* Ba3O4 (space group P4_2/mbc, #135), (110) slab: ML-r2SCAN meta-GGA E_vac − E_VBM 3.1 eV
* SmCu2Sn2 (space group P4/nmm, #129): ML-r2SCAN meta-GGA plasma energy ħω_p 4.6 eV
* I4/mcm Ni2B(110) on P63/m Si3N4(0001): ML-r2SCAN+rVV10 with HSE06 band edges (remark: this method failed a lab check) n-type Schottky barrier height 4.3 eV
* Be5Cd3Ga4Te4Se6 (space group Cm): ML-r2SCAN and r2SCAN+rVV10 clamped-ion dielectric permittivity ε(∞) 8